Surrogate-model predictions

With estimated r2SCAN+rVV10, we obtain for CuS2(110) on top of Nb2Se3(10-1) a work of separation W_sep of 0.41 J/m2.
Calculations on MgIn2S4(100) on top of Cs2ZrCl6(100) with estimated r2SCAN+rVV10 yield a work of separation W_sep of 0.22 J/m2.
With estimated r2SCAN+rVV10, we obtain for Ta(100) on top of PrH2(110) a work of separation W_sep of 2.31 J/m2.
Calculations on cubic GeTe(111) on top of YVO4(100) with estimated r2SCAN+rVV10 yield a work of separation W_sep of 0.38 J/m2.
Calculations on CaSb2O6(10-12) on top of LiI(111) with estimated r2SCAN+rVV10 yield a work of separation W_sep of 0.76 J/m2.
With estimated r2SCAN+rVV10, we obtain for P43212 Cu2S(100) on Fm-3m SrF2(110) a work of separation W_sep of 0.37 J/m2.
Calculations on LaSn3(111) on top of RhSi(111) with estimated r2SCAN+rVV10 yield a work of separation W_sep of 2.89 J/m2.
Calculations on P213 RhSi(100) on I4/mmm In(101) with estimated r2SCAN+rVV10 yield a work of separation W_sep of 1.66 J/m2.